Estimated by a model fitted to DFT

surrogate r2SCAN+rVV10 run on P63/mmc Ti2AlN(10-10) on Pnnm CaBr2(100) (remark: this method failed a lab check: work of separation) finished: separation work = 0.45 J/m²
surrogate r2SCAN+rVV10 run on Fm-3m YSe(100)/I41/amd Mo2N(001) interface finished: separation work = 1.92 J/m²
surrogate r2SCAN+rVV10 run on Pb(111)/niobium monoxide-structured NbO(110) stack (remark: this method has passed no lab check, and failed one on pairs that react) finished: ideal work of separation (W_sep) = 1.84 J/m²
surrogate r2SCAN+rVV10 run on P63/mmc TiSe(10-10) on F-43m Li2AgSb(100) (remark: this method failed a lab check: work of separation) finished: separation work = 0.86 J/m²
surrogate r2SCAN+rVV10 run on Pm-3m NbIr3(111)/Fm-3m CaF2(110) interface (remark: this method failed a lab check: work of separation) finished: separation work = 0.8 J/m²
surrogate r2SCAN+rVV10 run on Ama2 Sr2GeSe4(100)/Fm-3m PbF2(110) interface finished: separation work = 0.65 J/m²
surrogate r2SCAN+rVV10 run on Sc(0001)/fluorite-structured PbF2(111) stack (remark: this method failed a lab check: a work of adhesion's change between two substrates) finished: ideal work of separation (W_sep) = 3.16 J/m²
surrogate r2SCAN+rVV10 run on La(001)/cubic perovskite-structured SrMoO3(110) stack (remark: this method has passed no lab check, and failed one on pairs that react) finished: ideal work of separation (W_sep) = 2.32 J/m²
surrogate r2SCAN+rVV10 run on Fm-3m TaN(100) on F-43m BP(110) (remark: this method failed a lab check: work of separation) finished: separation work = 2.49 J/m²
surrogate r2SCAN+rVV10 run on P-3m1 TiSe2(0001)/P3112 V6C5(0001) interface finished: separation work = 0.72 J/m²
surrogate r2SCAN+rVV10 run on Pm-3m LaCd(110)/P-3m1 ZrS2(0001) interface (remark: this method failed a lab check: work of separation) finished: separation work = 1.66 J/m²
surrogate r2SCAN+rVV10 run on Cmcm LaRh(010)/I-42d AgGaS2(101) interface (remark: this method failed a lab check: work of separation) finished: separation work = 2.01 J/m²